* LaZn<sub>5</sub> in contact with GaAs(110): ML-r2SCAN with HSE06 band edges (remark: this method failed a lab check) electron barrier 0.51 eV
* NiZn in contact with Si(110), with interfacial Zn: ML-r2SCAN with HSE06 band edges (remark: this method failed a lab check) electron barrier 0.50 eV